Values estimated by a neural network.

Compound  Method  Remark  Result
Fm-3m ScB12(100)/P63/mcm Ti5Si3(10-11)  ML-r2SCAN+rVV10  this method failed a lab check  work of separation 4.4 J/m²
BiScO3/AgTaO3 heterojunction (substrate: LaAl0.75Ga0.25O3(001))  an ML model of a dielectric-dependent hybrid + SOC  this method failed a lab check  electron barrier from the first layer into the second -0.6 eV